Machine-learning estimates for possibly hypothetical materials:

ML-DFT (r2SCAN) run on C4Ca2MgSc (Imma, orthorhombic), Mg_Ca + Ca_Mg antisite pair, charge: 0 finished: close anti-site pair energy = 1.19 eV
ML-DFT (r2SCAN) run on Ca3Ga2O12Sn3 (I41/acd, tetragonal) finished: estimated band gap = 3.11 eV
ML-DFT (r2SCAN) run on Al3Zn2Ga21As14 (Fm-3m) finished: estimated band gap = 0.00 eV
ML-DFT (r2SCAN) run on BaC2Na4Pr2S11Zn (Ccc2, orthorhombic) finished: static k value = 10.6
ML-DFT (r2SCAN) run on SrSnN2 (R-3m), (10-14) surface, from the bulk band edges finished: ionization potential = 3.60 eV
ML-DFT (r2SCAN) run on Nb3Au/amorphous Al2O3 interface, interfacial oxygen 4.5 nm⁻² (remark: a learned potential made the glass; this method failed a lab check) finished: EWF = 4.32 eV
ML-r2SCAN+rVV10 run on Sc2Te3 (P-31c, trigonal), T = 300 K finished: isotopically pure lattice thermal conductivity = 3.4 W/m·K
ML-DFT (r2SCAN) run on Cu alloyed with Au (T = 400 K) finished: free energy of solute segregation to grain boundaries = -0.34 eV
ML-r2SCAN+rVV10 run on CuPd(110) on B-ended ScB2(11−21) (aluminium diboride structure) (remark: this method failed a lab check) finished: work of interfacial separation per unit area = 3.92 J/m^2
ML-r2SCAN with hybrid band edges run on amorphous Ba0.6Ta0.4O1.6 on GaN (remark: a learned potential made the glass; this method failed a lab check) finished: conduction band offset (Ba0.6Ta0.4O1.6 relative to GaN) = 1.78 eV
ML-r2SCAN with HSE06 band edges run on InAlP2 (110) covered by Sr5Ge3 (remark: this method failed a lab check) finished: Schottky barrier height for electrons = 1.03 eV
ML-r2SCAN+rVV10 with HSE06 band edges run on MoSe6W2 (P-6m2, hexagonal), point defect Cu_i (remark: further charges may be stable) finished: charge-state transition level (0/-) referenced to the VBM = 1.60 eV
ML-r2SCAN+rVV10 run on R32 Ga7Te10(01-12) on Cmcm TlI(111) (remark: this method failed a lab check) finished: interface separation energy = 0.41 J/m^2
ML-r2SCAN+U run on C6H6N9Na3O3(21-30) (P-62c, hexagonal) finished: surface formation energy = 0.26 J/m^2
ML-DFT (r2SCAN) run on Mg5Zn3 (I4/mcm) finished: plasma energy ħω_p = 5.62 eV
ML-DFT (r2SCAN) run on amorphous Hf0.5Y0.29Al0.21O1.75 (remark: a learned potential made the glass) finished: εs = 17.3